Surrogate-model predictions for real and hypothetical materials (not first-principles results):

According to ML-r²SCAN+rVV10, amorphous In$_{0.64}$Al$_{0.19}$Bi$_{0.1}$Ti$_{0.07}$O$_{1.53}$ (remark: a learned potential made the glass) has a density of 6.33 g/cm³. According to ML-r²SCAN+rVV10, amorphous Zn$_{0.63}$Hf$_{0.37}$O$_{1.37}$ (remark: a learned potential made the glass) has a density of 7.36 g/cm³.